ML-r²SCAN+U+rVV10 shifted to the HSE06 gap gives Fe4I3Br9O4 [P-1] a refractive index at 589 nm of 2.57.
ML-r²SCAN+rVV10 shifted to the HSE06 gap gives Cd2ReF8 [C2] a refractive index at 589 nm of 1.61.
ML-r²SCAN shifted to the HSE06 gap with spin–orbit coupling gives TlZnP3O9 [Pbcm] a refractive index at 589 nm of 1.69.
ML-r²SCAN shifted to the HSE06 gap gives Ba2H2BrClO2 [P-1] a refractive index at 589 nm of 1.73.
ML-r²SCAN+rVV10 shifted to the HSE06 gap predicts that HfAg3Y3Se8 [R-3m] has a refractive index at 589 nm of 3.05.
ML-r²SCAN+U shifted to the HSE06 gap predicts that OsFeCu2O4 [P-3m1] has a refractive index at 589 nm of 3.02.
ML-r²SCAN shifted to the HSE06 gap predicts that GeNb(PO4)3 [R3c] has a refractive index at 589 nm of 1.76.
ML-r²SCAN+rVV10 shifted to the HSE06 gap gives Ra3SI3Br3F8 [P4/nmm] a refractive index at 589 nm of 2.27.